These calculated values have been blurred a little, so none is exact.

The approximate DFT-r2SCAN value of the activation energy for diffusion (E_a) for Ge migration by the vacancy mechanism in Ru (P63/mmc, hcp, on Ru's site, paired with a vacancy of Ru) is about 4.23 eV.
Checked the approximate DFT-r2SCAN activation energy for diffusion (E_a) for platinum-vacancy-assisted migration of platinum-site niobium in Pt (remark: The lowest form has the vacancy as far from the guest as the definition allows, so they may repel, and be kept together only by the definition) and got 2.75 eV.
For a system consisting of Cr migration by the vacancy mechanism in Ir (Fm-3m, fcc, on Ir's site, paired with a vacancy of Ir), the approximate DFT-r2SCAN activation energy for diffusion (E_a) is about 4.60 eV.
As for molybdenum-vacancy-assisted migration of molybdenum-site magnesium in Mo, the activation energy for diffusion (E_a) with approximate DFT-r2SCAN comes out at about 4.2 eV.
The predicted activation energy for diffusion (E_a) for molybdenum-vacancy-assisted migration of molybdenum-site chromium in Mo, using approximate DFT-r2SCAN, is 4.46 eV.
Approximate DFT-r2SCAN | gold-vacancy-assisted migration of gold-site rhenium in Au | activation energy for diffusion (E_a) | 1.16 eV
